Machine-learning estimates, not calculations

With ML-r²SCAN+rVV10, we obtain for the Nb3S4(10-10)/Ca4Sb2O(001) interface (remark: this method failed a lab check: work of separation) a W_sep of 1.18 J/m^2. Calculations on the Pd3B(010)/AgScO2(0001) interface with ML-r²SCAN+rVV10 (remark: this method failed a lab check: work of separation) yield a W_sep of 2.46 J/m^2.